Formula, Symmetry, Case, Theory, Remark, Result
Li8N2S, "I4_1md, no. 109", Cl incorporated on the S sublattice, ML-DFT-HSE06, further charges may be stable, transition level ε(0/-) measured from the VBM 2.93 eV
TiS3 monolayer in contact with Au(111), -, -, ML-r²SCAN+rVV10 with HSE06 band edges, this method failed a lab check, n-type SBH 0.28 eV
Pb7Bi4Se13, "C2/m, no. 12", "Se self-interstitial, in the growth that favours it most", ML-r²SCAN with HSE06 band edges, further charges may be stable, ΔHf (EF = E_VBM + Eg/2) 1.15 eV
Sn2NbSb(PO4)6, R3, -, ML-DFT-r2SCAN, -, ΔEf -2.27 eV/atom
MgZn2Te2S, R3c, "neutral Zn vacancy, Zn-rich", ML-r²SCAN+rVV10, -, formation enthalpy 2.98 eV
MgNi/ZrO2 interface, -, -, ML-DFT-r2SCAN, a learned potential made the glass, unrelaxed work of separation 2.06 J m⁻²
Nb3Ge contact on InAlP2(110), -, -, ML-DFT-r2SCAN, -, interface energy 0.38 J m⁻²
Pd contact on AlN(000-1), -, -, ML-DFT-r2SCAN, -, interface energy 1.53 J m⁻²